# Output of a DFT surrogate for possibly hypothetical materials (not simulated directly)

According to ML-r2SCAN+rVV10, a (110) slab of SrMgI₄ (P2/c, No. 13) has a VBM depth below vacuum of 6.69 eV. According to ML-DFT-r2SCAN, a (121̄) slab of ThZrS₄ (C2/c, No. 15) has a VBM depth below vacuum of 6.38 eV. According to ML-r2SCAN+rVV10, a (101̄0) slab of Ca₃PN (P6₃/mmc, No. 194) has a VBM depth below vacuum of 3.42 eV. According to ML-DFT-r2SCAN, a (011) slab of NaTaWO₆ (Pnma, No. 62) has a VBM depth below vacuum of 7.26 eV. At the ML-r2SCAN+rVV10 level, the (011) surface of CaLi2Te2 (Pnma) shows a VBM depth below vacuum of 4.77 eV. At the ML-r2SCAN+rVV10 level, a (001) slab of SnOIH (P2₁/m, No. 11) shows a VBM depth below vacuum of 5.58 eV. According to ML-DFT-r2SCAN, a (001) slab of MgHf₂O₅ (Pbcn, No. 60) has a VBM depth below vacuum of 6.69 eV. According to ML-r2SCAN+rVV10, a (11̄0) slab of Ba₂Sr₃O₅ (P1̄, No. 2) has a VBM depth below vacuum of 3.38 eV. According to ML-r2SCAN+rVV10, a (0001) slab of CsSnTe₃ (R3̄, No. 148) has a VBM depth below vacuum of 3.66 eV. According to ML-DFT-r2SCAN, a (001) slab of SrTiV₂O₈ (C2/m, No. 12) has a VBM depth below vacuum of 5.73 eV. At the ML-r2SCAN+rVV10 level, a (101̄0) slab of BaHgSbH (P3m1, No. 156) shows a VBM depth below vacuum of 3.81 eV. At the ML-DFT-r2SCAN level, a (111) slab of SrSnO₂ (Pbca, No. 61) shows a VBM depth below vacuum of 4.22 eV.